Properties predicted by machine learning for real and hypothetical materials (not first-principles results):

Calculations on CuPS₂ (Pnma) with ML-DFT-r2SCAN yield an optical dielectric constant calculated with r2SCAN of 9.1.

With ML-r²SCANh, we obtain for Bi₂Ni₄O₉ (P3̄c1) an ε_inf of 6.51.

Calculations on HfZrO4 (P-4m2) with ML-r²SCAN and r²SCAN+rVV10 yield an ε_inf of 4.88.

Calculations on F₃NaOZr (P2₁/c) with ML-r²SCANh yield an ε_inf of 2.58.

Calculations on C₁₄H₁₄O₂Se (Fdd2) with ML-DFT-r2SCAN yield an optical dielectric constant calculated with r2SCAN of 2.93.

With ML-DFT-r2SCAN, we obtain for BeHgSeTe (R3m) an optical dielectric constant calculated with r2SCAN of 9.1.

Calculations on La₃O₉Zr₂ (P1̄) with ML-r²SCAN and HSE06 yield an ε_inf of 4.28.

With ML-DFT-r2SCAN, we obtain for RhTaO4 (I41md) an ε_inf of 7.51.

Calculations on AlF₆Y (R3̄) with ML-DFT-r2SCAN yield an ε_inf of 1.98.

Calculations on AgBeLiS₄Si (Pc) with ML-DFT-HSE06 yield an ε_inf of 4.87.

With ML-DFT-HSE06, we obtain for Cs₂HfF₆ (cesium hexafluorohafnate) (C2/c) an ε_inf of 2.26.

Calculations on RbSTl (P3m1) with ML-r²SCAN and PBEsol+U yield an ε_inf of 5.89.

Calculations on Ba₃O₉Sc₄ (R3̄c) with ML-DFT-r2SCAN yield an optical dielectric constant calculated with r2SCAN of 4.31.

With ML-DFT-HSE06, we obtain for CH₄N₂S (thiourea) (Pmc2₁) an ε_inf of 2.90.

Calculations on Cd₄Se₅Sr (I4̄) with ML-DFT-HSE06 yield an ε_inf of 5.37.

With ML-DFT-HSE06, we obtain for B₂Ga₄HgS₁₂Zn₂ (P1̄) an ε_inf of 5.45.

With ML-r²SCAN and HSE06, we obtain for In₆O₁₇PtReSe (P1̄) an ε_inf of 5.13.

Calculations on Mg₂O₈SrV₂ (I4₁cd) with ML-r²SCAN+U and HSE06 yield an ε_inf of 3.44.

With ML-r²SCAN and r²SCAN+rVV10, we obtain for Cs2MoS3 (C2/c) an ε_inf of 5.08.

Calculations on GeMo₂O₆W (P6₃/m) with ML-r²SCAN+U and HSE06 yield an ε_inf of 6.35.

With ML-DFT-r2SCAN, we obtain for Mo₂O₁₁Sb₂ (P1̄) an optical dielectric constant calculated with r2SCAN of 4.96.

Calculations on ordered HgGe₀.₅Si₀.₅P₂ (I4̄) with ML-r²SCANh yield an ε_inf of 11.9.

Calculations on Bi₂₄O₄₁Sb₂ (P222) with ML-DFT-r2SCAN yield an ε_inf of 5.70.

Calculations on AmBa₆LaO₁₂Rh₂ (Fmm2) with ML-DFT-r2SCAN yield an ε_inf of 5.09.